| compound | symmetry | functional | modulus of rigidity (G) [GPa] |
|---|---|---|---|
| Zn₉Ge₅Ir₈Rh₁₂C₆ | P4/mmm, no. 123 | ML-r²SCAN | 94 |
| Co₆Sn₅B₂ | P6̄2m, no. 189 | ML-r²SCAN | 84 |